# Surrogate-model predictions (not first-principles results)

ML-r2SCAN+rVV10 with HSE06 band edges gives BiOBr monolayer contacted by Ti2CCl2 (remark: this method failed a lab check) an n-type barrier height of -0.09 eV.
ML-r2SCAN with HSE06 band edges gives As on Ge's site in GeO2 (P42/mnm) (remark: further charges may be stable) a (0/1−) charge transition level above the VBM of 3.59 eV.
ML-r2SCAN gives orthorhombic LuBi2O4Br (C2221, No. 20) an optical permittivity ε_opt of 5.38.
ML-r2SCAN predicts that hexagonal LaCu3 (10-10) (P63/mmc, No. 194) has a vacuum work function of 2.90 eV.